Surrogate-model predictions

P63/m Nb3Te4(10-10) on P-3m1 Sb2Te(0001) | ML-r2SCAN+rVV10 | work of separation: 0.73 J/m²
Cmc21 Mg2PN3(100) on P-3m1 Mg3Sb2(10-11) | ML-r2SCAN+rVV10 | work of separation: 0.98 J/m²
I4/mcm Zr2Ni(211)/Pmn21 Cu2ZnSiS4(010) interface | ML-r2SCAN+rVV10 (remark: this method failed a lab check: work of separation) | work of separation: 2 J/m²
Pm-3m AuZn(111) on Pm-3n Nb3Te(100) | ML-r2SCAN+rVV10 | work of separation: 3.06 J/m²
Cmc21 Ag2GeS3(100)/Pca21 HfO2(110) interface | ML-r2SCAN+rVV10 | work of separation: 0.7 J/m²
C2/m Ga2O3(100)/I-4 ZnAl2Te4(100) interface | ML-r2SCAN+rVV10 | work of separation: 0.2 J/m²
Pm-3m Ti3AlN(110)/Pm-3m CsAu(100) interface | ML-r2SCAN+rVV10 (remark: this method failed a lab check: work of separation) | work of separation: 1.65 J/m²
Pm-3m LiTl(110)/Fm-3m K2PtCl6(110) interface | ML-r2SCAN+rVV10 (remark: this method failed a lab check: work of separation) | work of separation: 0.95 J/m²